Estimates from a network trained on simulations (not calculations)

Compound & Symmetry & Functional & Result \\
\hline
Au3NbTe2Se2 & Cmm2 & ML-r2SCAN with spin–orbit coupling & conduction spin splitting coefficient α 0.1995 eV Å \\
BaSrPd & C2/m & ML-DFT (r2SCAN) & interband ε2 (0.75 eV) 30.5 \\